Calculated results with some random noise added

compound, space group, system, theory, remark, result
zinc-blende GaAs, F-43m, Ga on As's site next to In on Ga's site, approximate HSE06, -, binding energy associated with Ga_As(-2) + In_Ga(0) → Ga_As–In_Ga(-2) -0.28 eV
4H-SiC, -, substitutional Cl on the C sublattice next to Sc at a Si site, approximate HSE06, -, binding energy for all-neutral constituents 3.87 eV
wurtzite GaN, P63mc, nearest-neighbor pair of carbon in place of one nitrogen atom and carbon in place of one nitrogen atom, approximate HSE06, C_N–C_N(+4) may not be converged; the host may rearrange around C_N–C_N(+4); the host may rearrange around C_N(+3), "energy lowering upon pairing, C_N(+1) + C_N(+3) → C_N–C_N(+4) 3.24 eV"
alpha-quartz SiO2, P3221, vacant silicon site beside sulfur substituting for oxygen, approximate HSE06, S_O(+2) may not be converged; the host may rearrange around S_O(+2), association energy for S_O(+2) + v_Si(0) → S_O–v_Si(+2) 13.09 eV
"Hf0.5Zr0.5O2 in hafnia's polar orthorhombic form, with Hf and Zr in alternate (001) planes", -, O vacancy beside Ga in place of one Hf atom, approximate HSE06, some electrons of Ga_Hf(-3) may be the host's own; the host may rearrange around Ga_Hf(-3), complex binding energy with E_F at the conduction band's bottom 0.64 eV
bixbyite In2O3, Ia-3, Al substituting for In paired with a single Mg atom replacing In at nearest-neighbour distance, approximate HSE06, -, binding energy (attraction positive) for Al_In(0) + Mg_In(0) → Al_In–Mg_In(0) 0.2 eV
2H-MoS2, -, C substituting for S immediately neighbouring the Re_Mo substitutional defect, approximate HSE06, the donor level of Re_Mo is probably too deep, binding energy of the pair in charge state -1 0.51 eV
β-Ga2O3, -, Be_Ga-V_O complex, approximate HSE06, -, binding energy (positive if they attract) (between neutral defects) 1.62 eV
"hafnon, HfSiO4", -, Y at a site normally held by Hf with Si occupying one Hf site as its nearest neighbour, approximate HSE06, -, reaction energy gain for Si_Hf(-1) + Y_Hf(-1) → Si_Hf–Y_Hf(-2) 0.3 eV
litharge-type SnO, -, K on Sn's site next to interstitial H, approximate HSE06, -, binding energy for E_F pinned at mid-gap 0.8 eV
zinc-blende ZnSe, F-43m, vacancy of Se next to a vacancy of Zn, approximate HSE06, -, binding energy evaluated at mid-gap 2.22 eV
polar orthorhombic HfO2, -, Si in place of one Hf atom paired with Y on the Hf site, approximate HSE06, the host may rearrange around Si_Hf–Y_Hf(+1), fixed-charge binding energy for Si_Hf(+1) + Y_Hf(0) → Si_Hf–Y_Hf(+1) 0.57 eV
monoclinic ZrO2, P21/c, nearest-neighbor pair of silicon substituting for zirconium and nitrogen at an oxygen site, approximate HSE06, the host may rearrange around N_O(+3), binding energy of the +3 complex 3.09 eV
rock-salt MgO, -, single Ga atom replacing Mg paired with one Al atom in place of a host Mg atom at nearest-neighbour distance, approximate HSE06, -, "binding energy, neutral complex from neutral partners 1.17 eV"
diamond-cubic Ge, Fd-3m, H interstitial beside substitutional C on the Ge sublattice, approximate HSE06, -, energy released by the reaction C_Ge(0) + H_i(-1) → C_Ge–H_i(-1) 0.97 eV
zinc-blende CdTe, F-43m, 1NN complex of one Cl atom in place of a host Te atom with Cl substituting for Te, approximate HSE06, -, binding energy (positive if they attract) (Cl_Te(+1) + Cl_Te(+1) → Cl_Te–Cl_Te(+2)) 0.02 eV